Estimated by a model fitted to DFT

{"formula": "palladium ditelluride (0001)/Y₃Ge₄(001) interface", "xc": "surrogate r2SCAN+rVV10", "separation work [J/m²]": 1.39}
{"formula": "barium orthostannate (001)/tetragonal barium titanate (110) interface", "xc": "surrogate r2SCAN+rVV10", "separation work [J/m²]": 0.61}
{"formula": "P21/m Pt6Si5(001) on R-3m NaYS2(0001)", "xc": "surrogate r2SCAN+rVV10", "remark": "this method failed a lab check: work of separation", "separation work [J/m²]": 0.56}
{"formula": "Zr₃O(0001)/aluminum phosphate (0001) interface", "xc": "surrogate r2SCAN+rVV10", "remark": "this method failed a lab check: work of separation", "separation work [J/m²]": 2.45}